Estimates from a network trained on simulations:

film of Re(0001) on B-terminated HfB2(0001); ML-r²SCAN+rVV10 (remark: this method failed a lab check); contact angle: 42 degrees
Mg2MnS3 (P63mc); ML-r²SCAN+U; vibrational free energy (200 K): 26.0 meV/atom
GeZn3Fe4O12 (Im-3); ML-DFT-r2SCAN; Curie Weiss temperature: -464 K
NaNb3Ga6Ir5Ru2 (#36); ML-DFT-r2SCAN; interband ε2 (5 eV): 10.6
Al3ZnSi6Pd4Au2F8 (#166); ML-DFT-r2SCAN; elastic constant (C11): 175 GPa
CuPdP (P4/nmm); ML-DFT-r2SCAN; unscreened plasma energy of free electrons: 5.36 eV
Rb3B6H12Se4Br (P63mc), at 300 K; ML-DFT-r2SCAN; frequency below which heat is carried (50%): 26.8 cm-1
In7Cr9S24 (#8), missing S atom, growth conditions most conducive to defect formation; ML-r²SCAN with HSE06 band edges (remark: further charges may be stable); formation energy with Fermi level at valence band top (charge +2): -0.18 eV